Estimates for ideal, clean interfaces

Task: estimate the surrogate r2SCAN+rVV10 result for tetragonal WO$_{3}$ (001) on a monoclinic Ca$_{3}$V$_{2}$O$_{8}$ (100) substrate.
Answer: work per unit area to separate the interface into two free surfaces 0.6 J m⁻²

Q: What does surrogate r2SCAN+rVV10 give for cubic YZn (111) on a hexagonal NbSe$_{2}$ (0001) substrate?
A: The work per unit area to separate the interface into two free surfaces is 2.3 J m⁻².

Task: estimate the surrogate r2SCAN+rVV10 result for hexagonal Co (0001) on a tetragonal MgH$_{2}$ (110) substrate (remark: this method failed a lab check: work of separation).
Answer: work per unit area to separate the interface into two free surfaces 2 J m⁻²

Task: estimate the surrogate r2SCAN+rVV10 result for MgCu2-type ScNi$_{2}$ (100) on a NaCl-type InTe (100) substrate.
Answer: work per unit area to separate the interface into two free surfaces 2 J m⁻²

Task: estimate the surrogate r2SCAN+rVV10 result for Cmcm ScSi(111) on P63/mmc Er(10-10).
Answer: work per unit area to separate the interface into two free surfaces 2.4 J m⁻²

Task: estimate the surrogate r2SCAN+rVV10 result for TiO$_{2}$ (101) (rutile type) with an Au (001) overlayer (remark: this method failed a lab check: a work of adhesion's change between two substrates).
Answer: reversible work per unit area to separate the interface into two free surfaces 0.7 J m⁻²

Q: What does surrogate r2SCAN+rVV10 give for P4/mmm NbIr(110) on Fm-3m Li2Te(111) (remark: this method failed a lab check: work of separation)?
A: The work per unit area to separate the interface into two free surfaces is 1.2 J m⁻².

Q: What does surrogate r2SCAN+rVV10 give for β-NaFeO2-structured LiGaO$_{2}$ (010) with a Na (110) overlayer (remark: this method failed a lab check: a work of adhesion's change between two substrates)?
A: The reversible work per unit area to separate the interface into two free surfaces is 0.9 J m⁻².

Task: estimate the surrogate r2SCAN+rVV10 result for δ-MoN-structured MoN (0001) with a CuAu (101) overlayer (remark: this method has passed no lab check, and failed one on pairs that react).
Answer: reversible work per unit area to separate the interface into two free surfaces 2.1 J m⁻²

Task: estimate the surrogate r2SCAN+rVV10 result for orthorhombic Nb$_{3}$B$_{4}$ (101) on a tetragonal SnO$_{2}$ (100) substrate (remark: this method failed a lab check: work of separation).
Answer: work per unit area to separate the interface into two free surfaces 3.3 J m⁻²

Task: estimate the surrogate r2SCAN+rVV10 result for tetragonal TaRu (111) on a cubic ScPd$_{3}$ (110) substrate.
Answer: work per unit area to separate the interface into two free surfaces 4.7 J m⁻²

Q: What does surrogate r2SCAN+rVV10 give for Fd-3m SrPd2(111) on P4/mcc NbTe4(111)?
A: The work per unit area to separate the interface into two free surfaces is 1.9 J m⁻².